Crystal & Symmetry & Theory & Remark & Result \\
\hline
SrZr0.5Ti0.5O3/LaGa0.5Sc0.5O3 on LaGaO3(001) & - & an ML model of a dielectric-dependent hybrid + SOC & this method failed a lab check & VBO (first layer relative to the second layer) -0.11 eV \\
Au4MgAs10 & Pnc2, orthorhombic & ML-r2SCAN meta-GGA & - & intraband plasma frequency 2.23 eV \\